Estimates for ideal, clean interfaces

{"compound": "CuAu (101) in contact with ZrC (110) (rock salt structure)", "method": "surrogate r2SCAN+rVV10", "remark": "this method has passed no lab check, and failed one on pairs that react", "work of interfacial separation per unit area [J/m2]": 3.5}